Machine-learning estimates, not calculations

Compound, Functional, Remark, Work of separation [J/m²]
TiW(100) (Fd-3m) [bcc (100)] grown on Li3Sb(110) (Fm-3m), ML-r2SCAN+rVV10, this method failed a lab check: work of separation, 1.65
FeNi3(111) (Pm-3m) grown on MoP(0001) (P-6m2), ML-r2SCAN+rVV10, -, 4.94
Ibam Ti6Ge5(011) on I4/mcm Ta2B(101), ML-r2SCAN+rVV10, -, 4.22
Ta2C(0001) (P-3m1) grown on IrO2(100) (P42/mnm), ML-r2SCAN+rVV10, -, 5.64
RbAlF4(100) (P4/mbm) grown on Rb2PtS2(011) (Immm), ML-r2SCAN+rVV10, -, 0.38
YH2(110) (Fm-3m) grown on ZnSe2(110) (Pa-3), ML-r2SCAN+rVV10, this method failed a lab check: work of separation, 2.71
Ce(111)/delafossite-structured PdCoO2(01−12), ML-r2SCAN+rVV10, "this method has passed no lab check, and failed one on pairs that react", 3.45
Mo3Ge(100) (Pm-3n) grown on SrAg5(0001) (P6/mmm), ML-r2SCAN+rVV10, -, 2.47